Machine-learning estimates, not calculations

[ML-estimated r2SCAN+rVV10] In2S3(001)/La2Sn2O7(100): separation work = 0.86 J/m2
[ML-estimated r2SCAN+rVV10] Ba3P4(110)/Cu2ZnSiTe4(001): separation work = 0.71 J/m2
[ML-estimated r2SCAN+rVV10] OsO2(110) with a Re(0001) overlayer (remark: this method has passed no lab check, and failed one on pairs that react): ideal work of separation (W_sep) = 2.9 J/m2
[ML-estimated r2SCAN+rVV10] LaTe(100)/MgB2(0001): separation work = 2.66 J/m2
[ML-estimated r2SCAN+rVV10] La2SiO5(100) with an Al(001) overlayer (remark: this method failed a lab check: a work of adhesion's change between two substrates): ideal work of separation (W_sep) = 0.92 J/m2
[ML-estimated r2SCAN+rVV10] Cu2GeSe3(010)/BaSiN2(010): separation work = 0.65 J/m2
[ML-estimated r2SCAN+rVV10] TiAl3(112)/Hf3Ge(110): separation work = 3.74 J/m2
[ML-estimated r2SCAN+rVV10] Im-3m W(100) on Pnma BeAl2O4(010) (remark: this method failed a lab check: work of separation): separation work = 1.99 J/m2
[ML-estimated r2SCAN+rVV10] TiGe2(111)/CaWO4(101) (remark: this method failed a lab check: work of separation): separation work = 0.46 J/m2
[ML-estimated r2SCAN+rVV10] Mo5Si3(101) with a Li(110) overlayer (remark: this method has passed no lab check, and failed one on pairs that react): ideal work of separation (W_sep) = 2.23 J/m2
[ML-estimated r2SCAN+rVV10] PtF4(010)/BaI2(001): separation work = 1.27 J/m2
[ML-estimated r2SCAN+rVV10] I4/mcm Mo2B(211) on Fm-3m Th(100): separation work = 3.48 J/m2
[ML-estimated r2SCAN+rVV10] NdGa2(10-12)/Mg3NF3(100) (remark: this method failed a lab check: work of separation): separation work = 1.21 J/m2
[ML-estimated r2SCAN+rVV10] P63/mmc MnSb(10-10) on P6222 NbGe2(10-10): separation work = 1.95 J/m2
[ML-estimated r2SCAN+rVV10] Pd2Ge(10-10)/TaNi2(001): separation work = 3.73 J/m2
[ML-estimated r2SCAN+rVV10] Nb2GaC(10-10)/HfGeO4(112) (remark: this method failed a lab check: work of separation): separation work = 2.08 J/m2